Formula; Space group; Theory; Enthalpy of formation [eV atom⁻¹]
rhombohedral Ba7Sr3Si3Ir3Pt2; R3; ML-r²SCAN+rVV10; -0.57
Ca2ZnB2S6; C2/m; ML-DFT (r2SCAN); -1.18
hexagonal Sc3V2Ta2AlB8C2; P-6m2; ML-r²SCAN+rVV10; -0.86
cubic ZrTaAuAl; F-43m; ML-DFT (r2SCAN); -0.29
RuNb3(PO4)6; R3; ML-DFT (r2SCAN); -2.47
tetragonal YTiMn4Co4B4W2; I4/mmm; ML-DFT (r2SCAN); -0.29
tetragonal Ra2Cu6P5; I4/mmm; ML-DFT (r2SCAN); -0.49
monoclinic Li2LaY3Ir2O12; P2_1/c; ML-DFT (r2SCAN); -2.56